Surrogate-model predictions

compound & space group & system & theory & result \\
\hline
alpha-Al2O3 & R-3c & Be_Al-K_i pair & estimated HSE06 & binding energy with pair and constituents neutral 7.89 eV \\
hexagonal La2O3 & P-3m1 & nearest-neighbor pair of a La vacancy and substitutional Sn on the La sublattice & ML-predicted HSE06 & fixed-charge binding energy for Sn_La(+1) + v_La(-1) → Sn_La–v_La(0) 0.53 eV \\
monoclinic HfO2 & - & Be on Hf's site next to Nb on Hf's site & ML-predicted HSE06 & complex binding energy, Be_Hf(0) + Nb_Hf(+1) → Be_Hf–Nb_Hf(+1) 0.37 eV \\
fluorite CaF2 & - & vacant Ca site in the first coordination shell of an interstitial N atom & ML-HSE06 & binding energy of the neutral pair 6 eV \\